Task: estimate the ML-r2SCAN with HSE06 band edges result for La on Sr's site in Sr12Y6CdO22 in Cmmm (in the growth that favours it most) (remark: further charges may be stable).
Answer: E_form (EF at midgap) -0.4 eV

Task: estimate the ML-r2SCAN on a learned potential's paths result for O migration by the vacancy mechanism in Mg7B10O2 in R-3m (path: the easiest).
Answer: E_mig 2.9 eV

Q: What does ML-r2SCAN+rVV10 give for Mg2NiN4O6F10 in P-1, #2?
A: The bulk modulus B is 33 GPa.

Task: estimate the ML-r2SCAN meta-GGA result for the NaTe2(101) surface in I-42d, #122 (from the bulk band edges).
Answer: ionization energy 4.8 eV

Task: estimate the ML-r2SCAN and r2SCAN+rVV10 result for K2Sn(NH2)6 in P-31c, #163.
Answer: ε_inf 2.7

Task: estimate the ML model of the study of adsorption in HSE06 (starting from r2SCAN's structures) result for the Hf4SiP2(312) surface in Cmcm, #63.
Answer: HSE06 adsorption energy of S -3.4 eV

Task: estimate the ML-r2SCAN meta-GGA result for InAlAs2(110) covered by Pd3P.
Answer: interfacial energy σ 0.4 J m-2

Task: estimate the ML-r2SCAN meta-GGA result for Ta4Ag8AsP3O24 in P-1, #2 (remark: without LO-TO splitting).
Answer: highest Γ-point phonon frequency 1106 cm-1

Task: estimate the ML-DD-RSH-CAM result for interstitial La in BaLa2O4 in P21/m (remark: further charges may be stable).
Answer: (+1/0) thermodynamic transition level above the valence band edge 5.6 eV

Task: estimate the ML-r2SCANh result for Ba2SrSbO6 in P42/mnm, #136.
Answer: predicted band gap 0.0 eV

Task: estimate the ML-r2SCAN+rVV10 result for As2S3 (arsenic(III) sulfide) in P21/c, #14.
Answer: lattice contribution to the thermal conductivity at room temperature (directional average, single isotope per element, r2SCAN + BTE) 3 W m⁻¹ K⁻¹

Task: estimate the ML-HSE06 on a learned potential's paths result for C diffusion via vacancies in C2In2O5 in Ima2, #46 (ion charge: 2, path: the easiest).
Answer: E_mig 1.4 eV

Task: estimate the ML-r2SCAN+rVV10 result for C3H5CdAgO2S in P212121.
Answer: effective mass of electrons 1.4 mₑ

Task: estimate the ML-r2SCAN+rVV10 result for SnSeO in P21/c (remark: without LO-TO splitting).
Answer: highest Γ-point phonon frequency 664 cm-1

Task: estimate the ML-r2SCAN meta-GGA result for AuNb on amorphous Al2O3 (remark: a learned potential made the glass).
Answer: unrelaxed Wad 0.9 J m-2

Task: estimate the ML-r2SCAN+rVV10 with HSE06 band edges result for orthorhombic AlGaN2(010) [wurtzite (10-10)] with a fcc Cu(110) overlayer (remark: this method failed a lab check).
Answer: n-type Schottky barrier height 2.2 eV